These calculated values have been blurred a little, so none is exact

Formula; Symmetry; System; Theory; Remark; Result
monoclinic HfO2; P21/c; C_O-V_O pair; approximate HSE06; -; location of ε(+4/0) above the valence band edge 2.68 eV
HfZrO4; Pc; 1NN complex of the Y_Hf substitutional defect with Ga at a site normally held by Hf, an ordered alloy; approximate HSE06; "some electrons of Ga_Hf–Y_Hf(-4) may be the host's own; the host may rearrange around Ga_Hf–Y_Hf(-4)"; -2/-4 level relative to the VBM 5.58 eV
wurtzite GaN; -; nearest-neighbour pair of In on the Ga sublattice and Fe on the Ga sublattice; approximate HSE06; -; binding energy in the neutral charge state 0.07 eV
β-Ga2O3; -; Cl-on-O substitution paired with Hf on the Ga sublattice at nearest-neighbour distance; approximate HSE06; -; equilibrium binding energy at the conduction band's bottom -0.94 eV
Si; -; As_Si-V_Si pair in the -1 charge state, diamond-cubic, unpaired electrons: 2; approximate HSE06; "If the spin changes on the way, to 0 unpaired electrons, the barrier in r2SCAN could be as low as 1.15 eV; If the spin changes on the way, to 0 unpaired electrons, the barrier in HSE06 could be as low as 1.19 eV"; rate-limiting migration barrier (in all three dimensions) 1.23 eV
alpha-Al2O3; R-3c; complex of substitutional C on the O sublattice and Ti substituting for Al; approximate HSE06; -; 0/-1 charge-state transition energy above the VBM 3.76 eV
4H-SiC; -; B_Si-O_C pair; approximate HSE06; -; binding energy (positive if they attract) (between neutral defects) 3.83 eV
m-ZrO2; -; Nb-on-Zr substitution immediately neighbouring a vacancy left by a missing Zr atom; approximate HSE06; -; -3/-4 ionization level above the VBM 4.47 eV